Surrogate-model predictions

1. 4H-silicon carbide (P63mc, no. 186), platinum-indium pair (Pt_Si–In_Si): ML-predicted DFT-HSE06 pair binding energy (positive if bound) for (In_Si-Pt_Si)^{0} formed from In_Si^{-} + Pt_Si^{+} 0.54 eV
2. hafnium oxide (HfO2) (Pca21, no. 29), cobalt-vacancy pair (Co_i–V_O): surrogate DFT-HSE06 pair binding energy (positive if bound) for (V_O-Co_i)^{4-} formed from V_O^{2-} + Co_i^{2-} 1.17 eV